Output of a DFT surrogate.

[ML-r²SCAN+rVV10 shifted to the HSE06 gap] triclinic Cs2PtSeS (space group No. 2): predicted excess of the optical onset over the energy gap = 0.587 eV
[ML-r²SCAN shifted to the HSE06 gap] rhombohedral Tm2H4S (space group No. 166) (remark: 4f levels left out): predicted excess of the optical onset over the energy gap = 0.573 eV
[ML-r²SCAN+rVV10 shifted to the HSE06 gap] Rb3OI (space group Pm-3m): predicted excess of the optical onset over the energy gap = 0.121 eV
[ML-r²SCAN shifted to the HSE06 gap] monoclinic lithium potassium gallium oxide LiKGaO4 (space group No. 11): predicted excess of the optical onset over the energy gap = 0.100 eV
[ML-r²SCAN+U+rVV10 shifted to the HSE06 gap] orthorhombic potassium copper chloride KCuCl3 (space group No. 62): predicted excess of the optical onset over the energy gap = 0.086 eV
[ML-r²SCAN+rVV10 shifted to the HSE06 gap] rhombohedral indium uranium iodide In2UI6 (space group No. 148): predicted excess of the optical onset over the energy gap = 0.145 eV
[ML-r²SCAN+rVV10 shifted to the HSE06 gap] monoclinic Ag2HgSnTe2Se2 (space group No. 5): predicted excess of the optical onset over the energy gap = 0.068 eV
[ML-r²SCAN shifted to the HSE06 gap] BaAu2SnTe4 (space group Pc): predicted excess of the optical onset over the energy gap = 0.444 eV
[ML-r²SCAN shifted to the HSE06 gap] rhombohedral K4Sn2Si3O12 (space group No. 167): predicted excess of the optical onset over the energy gap = 0.978 eV
[ML-r²SCAN+rVV10 shifted to the HSE06 gap] triclinic C12H18O2S (space group No. 2): predicted excess of the optical onset over the energy gap = 0.063 eV
[ML-r²SCAN+rVV10 shifted to the HSE06 gap] Rb4Ca3Cl10 (space group I4/mmm): predicted excess of the optical onset over the energy gap = 0.193 eV
[ML-r²SCAN+U shifted to the HSE06 gap] Sr2MnTeO6 (space group P21/c): predicted excess of the optical onset over the energy gap = 0.988 eV